Estimates for ideal, clean interfaces

Pbca ZnSb(010) on P4/nmm CaHI(001) | ML-predicted r²SCAN+rVV10 | separation work 0.15 J/m^2
NiAs(10-11) [P6<sub>3</sub>/mmc] covered by CoPt(001) [P4/mmm] | ML-predicted r²SCAN+rVV10 | separation work 4.26 J/m^2
Na(110) [Im-3m] covered by Mn<sub>2</sub>Au(001) [I4/mmm] | ML-predicted r²SCAN+rVV10 | separation work 1.36 J/m^2
PbS(110) [Fm-3m] covered by LaB<sub>6</sub>(111) [Pm-3m] | ML-predicted r²SCAN+rVV10 (remark: this method failed a lab check: work of separation) | separation work 0.8 J/m^2
RbAlF<sub>4</sub>(100) [P4/mbm] covered by Cr<sub>3</sub>C(001) [Pnma] | ML-predicted r²SCAN+rVV10 (remark: this method failed a lab check: work of separation) | separation work 1.07 J/m^2
R-3m KTbS2(10-14) on F-43m InP(100) | ML-predicted r²SCAN+rVV10 | separation work 0.74 J/m^2
LaNi<sub>2</sub>(111) [Fd-3m] covered by FeNi<sub>3</sub>(111) [Pm-3m] | ML-predicted r²SCAN+rVV10 | separation work 3.21 J/m^2
K<sub>2</sub>Pt(111) [Fm-3m] covered by HfMo<sub>2</sub>(111) [Fd-3m] | ML-predicted r²SCAN+rVV10 (remark: this method failed a lab check: work of separation) | separation work 2.17 J/m^2
Ca(111) in contact with zinc blende-type BN(110) | ML-predicted r²SCAN+rVV10 (remark: this method failed its lab check) | ideal work of separation (W<sub>sep</sub>) 1.49 J/m^2
PbZrO<sub>3</sub>(001) [Pbam] covered by PrOI(001) [P4/nmm] | ML-predicted r²SCAN+rVV10 | separation work 0.37 J/m^2
KMgF<sub>3</sub>(110) [Pm-3m] covered by Na(110) [Im-3m] | ML-predicted r²SCAN+rVV10 (remark: this method failed a lab check: work of separation) | separation work 0.43 J/m^2
SrCaSn(001) [Pnma] covered by CaF<sub>2</sub>(111) [Fm-3m] | ML-predicted r²SCAN+rVV10 | separation work 0.46 J/m^2